Machine-learning estimates, not calculations

Calculations on Sc5Ge3(10-11) with a NbAs(101) overlayer with estimated r²SCAN+rVV10 yield a work of separation per unit area of 2.22 J/m2. Calculations on YOF(0001) with a CaCO3(0001) overlayer with estimated r²SCAN+rVV10 yield a work of separation per unit area of 0.64 J/m2. With estimated r²SCAN+rVV10, we obtain for SrTl(110) with a Zn(0001) overlayer a work of separation per unit area of 1.32 J/m2. With estimated r²SCAN+rVV10, we obtain for NaN3(01-12) with a Nb3Au(100) overlayer (remark: this method failed a lab check: work of separation) a work of separation per unit area of 1.16 J/m2. Calculations on P6222 TaGe2(0001) on P63/mcm Y5Si3(0001) with estimated r²SCAN+rVV10 yield a work of separation per unit area of 2.72 J/m2. Calculations on Pt(001)/ReB2(10−10) with estimated r²SCAN+rVV10 (remark: this method has passed no lab check, and failed one on pairs that react) yield an interface separation energy of 5.26 J/m2. With estimated r²SCAN+rVV10, we obtain for Fm-3m PbSe(100) on Pnnm RuAs2(101) a work of separation per unit area of 1.17 J/m2. With estimated r²SCAN+rVV10, we obtain for Im-3m Fe(110) on Pm-3m ErMg(110) a work of separation per unit area of 3.26 J/m2. Calculations on Ag2BaGeS4(110) with a Ti3Al(10-10) overlayer with estimated r²SCAN+rVV10 (remark: this method failed a lab check: work of separation) yield a work of separation per unit area of 2.52 J/m2. Calculations on Mn2Au(110) with a tetragonal MoO2(100) overlayer with estimated r²SCAN+rVV10 yield a work of separation per unit area of 2 J/m2. With estimated r²SCAN+rVV10, we obtain for Ru(10-10) with a NbTe4(110) overlayer a work of separation per unit area of 2.45 J/m2. Calculations on Tl(0001)/W-ended W2B(001) with estimated r²SCAN+rVV10 (remark: this method has passed no lab check, and failed one on pairs that react) yield an interface separation energy of 2.21 J/m2. With estimated r²SCAN+rVV10, we obtain for Zr(0001)/N-ended tungsten carbide-type TaN(10−12) (remark: this method has passed no lab check, and failed one on pairs that react) an interface separation energy of 4.4 J/m2. Calculations on Pm-3m LaPb3(100) on Pnma NiGe(001) with estimated r²SCAN+rVV10 yield a work of separation per unit area of 1.95 J/m2. With estimated r²SCAN+rVV10, we obtain for AlB2-type YSi2(10-11) with an AuZn(110) overlayer a work of separation per unit area of 1.92 J/m2. With estimated r²SCAN+rVV10, we obtain for CaSO4(001) with a HfS2(0001) overlayer a work of separation per unit area of 0.24 J/m2.